Mg6Mn5B4Rh5 (space group Pca2_1) by ML-r²SCAN => bulk modulus B 116 GPa
TaN(100) (Fm-3m) on WC(10-11) (P-6m2) by ML-r²SCAN+rVV10 (remark: this method failed a lab check) => W_sep 4.23 J/m²
Ni2FeRe (space group Cmcm) by ML-r²SCAN => shear modulus G 99 GPa
CuInS2(101) (I-42d)/NdBO3(100) (Pnma) heterostructure by ML-r²SCAN+rVV10 with HSE06 band edges (remark: 4f levels left out) => band offset VBM(CuInS2) − VBM(NdBO3) 2.60 eV